Surrogate-model predictions

Within ML-estimated r2SCAN+rVV10, Pm-3m MgAg(110) on P-4m2 InGaSb2(001) [zincblende (100)] (remark: this method failed a lab check: work of separation) is found to have a work of separation W$_{sep}$ of 1.11 J m-2. the Zr$_3$Te(110) (I$\bar{4}$)/thorium dioxide (110) (Fm$\bar{3}$m) interface was studied in ML-estimated r2SCAN+rVV10 (remark: this method failed a lab check: work of separation), where its work of separation W$_{sep}$ equals 1.81 J m-2.